These calculated values have been blurred a little, so none is exact.

Within the approximate HSE06 + SOC approximation, the CBO (ZnSe0.8125Te0.1875 − MgS) for MgS/ZnTe0.1875Se0.8125 on GaAs(001) takes the value about -0.5 eV.
Approximate HSE06 + SOC predicts the CBO (In0.875Ga0.125P − In0.8125Al0.1875P) for Al0.1875In0.8125P/Ga0.125In0.875P on InP(001) to be about -0.40 eV.
With approximate HSE06 + SOC, the CBO (Zn0.5625Mg0.4375Se − ZnSe0.8125Te0.1875) for ZnTe0.1875Se0.8125/Mg0.4375Zn0.5625Se on GaAs(110) is about -0.2 eV.
Applied to Ga0.4375In0.5625P/Ga0.9375Al0.0625As on In0.5625Ga0.4375P(001), approximate HSE06 + SOC gives the CBO (Al0.0625Ga0.9375As − In0.5625Ga0.4375P) as 0.0 eV.
